{"compound": "intermetallic Y4Cu2Zn5", "space_group": "P2/m", "method": "ML-r²SCAN", "ρλ product along the least favorable axis [×10⁻¹⁶ Ω m²]": 19.7}
{"compound": "intermetallic Ta3W2Mo3", "space_group": "Immm", "method": "ML-r²SCAN", "ρλ product along the least favorable axis [×10⁻¹⁶ Ω m²]": 10.8}